Machine-learning estimates, not calculations

zinc-blende SiC, O_C-Cl_i pair by ML-HSE06 -> binding energy (positive if they attract) (Fermi level at the conduction band's bottom) 2.53 eV
GeO2 [P3121], migration of interstitial S, α-quartz, charge -2 by ML-estimated HSE06 -> migration enthalpy 0.49 eV
InGaZnO4 [P2/m], P on Ga's site next to Si on Zn's site, an ordered alloy by ML-estimated HSE06 -> energy released by the reaction P_Ga(+2) + Si_Zn(+2) → P_Ga–Si_Zn(+4) -0.99 eV
wurtzite GaN, In_Ga-Ti_Ga pair by surrogate HSE06 (remark: shallow levels aren't counted) -> thermodynamic +1/0 level above the valence band 2.88 eV